Neural-network predictions for real and hypothetical materials (not simulated directly).

Calculations on a Ba2Mg2P3(100) slab (space group C2/m, #12) (from the bulk band edges) with ML-r²SCAN+rVV10 yield an ionization energy of 1.8 eV.
Calculations on hexagonal MoS2 (0001) on top of Rb2O (111), lattice match 2 with ML-r²SCAN+rVV10 with HSE06 band edges yield a valence band offset (film relative to the substrate) of -0.4 eV.
Calculations on a H_i center in ZnSe (space group P6_3mc, #186) with an ML model of the study of a defect (r²SCAN, against HSE06's band edges) (remark: further charges may be stable) yield a mid-gap defect formation energy in the most favourable chemical-potential limit of 2.2 eV.
With ML-r²SCAN, we obtain for a film of NiAl on AlGaN2 (10-10) an interfacial energy σ of 1.6 J/m2.
With ML-r²SCAN+rVV10 with HSE06 band edges, we obtain for Ga(010) on BeO(11−20) (wurtzite structure) a φBn of 5.2 eV.
With ML-r²SCAN+rVV10, we obtain for Bi(0001) on ZnAl2O4(001) (spinel structure) (remark: this method failed a lab check) a work of separation (WoS) of 0.4 J/m2.
Calculations on MnTi23O48 (space group Cm) with ML-r²SCAN+U and HSE06 yield a static dielectric constant κ of 35.
With ML-r²SCAN, we obtain for a Va_O× center in Pt3GeO8 (space group P2/m, #10) (O-rich) a formation energy E_f of 2.3 eV.
With ML-r²SCAN, we obtain for a crystalline Mo3CuN4/a-HfSiO4 gate stack (remark: a learned potential made the glass; this method failed a lab check) an eWF of 4.3 eV.
Calculations on RaSi2Fe2O8 (space group P-1, #2) with ML-HSE06 yield a predicted band gap of 4.5 eV.
With ML-r²SCAN+rVV10 with HSE06 band edges, we obtain for Sr-terminated SrHfO3 (010) covered by CuPd (110) a φBn of 3.0 eV.
Calculations on amorphous W0.51Hf0.2Ge0.19Sn0.1Ox with ML-r²SCAN (remark: a learned potential made the glass) yield a static dielectric constant ε0 of 10.
With ML-r²SCAN+rVV10, we obtain for amorphous Bi0.44Ag0.27Si0.2Ge0.09 (remark: a learned potential made the glass) a tensile modulus of 40 GPa.
With ML-r²SCAN+rVV10 with HSE06 band edges, we obtain for Cmce Ga(100) on C2/c LaNbO4(010) (remark: this method failed a lab check) a φBn of 0.9 eV.
With ML-r²SCAN+U and HSE06, we obtain for SrV(CrO4)2 (space group C2/m, #12) a static dielectric constant κ of 12.
With ML-r²SCAN, we obtain for amorphous Hf0.41Te0.38Zr0.18La0.03Ox (remark: a learned potential made the glass) a static dielectric constant ε0 of 18.
Calculations on B8As7N (space group F-43m, #216) with ML-r²SCAN yield an αV/3 at 300 K of 4 ppm/K.
Calculations on IrAs3 (100) deposited on La2Hf2O7 (110) with ML-r²SCAN+rVV10 (remark: this method failed a lab check) yield a work of interfacial separation of 0.8 J/m2.
With an ML model of the study of adsorption in HSE06 (starting from r²SCAN's structures), we obtain for the (100) surface of Ba2Pt2Ag (space group Immm) a HSE06 ΔE_ads(Cl) of -2.5 eV.
With ML-r²SCAN, we obtain for La7SbO12 (space group R-3, #148) (at 300 K) an isotopically pure κph of 2.7 W/mK.
With ML-r²SCAN, we obtain for MgTiTaN3 (space group C2/m, #12) an αV/3 at 300 K of 8 ppm/K.
With ML-r²SCAN, we obtain for Mo2Be3B2 (space group C2/m, #12) a predicted band gap of 0.0 eV.
Calculations on amorphous aluminum yttrium scandium oxynitride (Al0.79Y0.18Sc0.03O0.673N0.551) with ML-r²SCAN+rVV10 (remark: a learned potential made the glass) yield an energy of formation ΔEf of -2.4 eV/atom.
With ML-r²SCAN, we obtain for a film of YPt3 on InAs (110) an interfacial energy σ of 0.3 J/m2.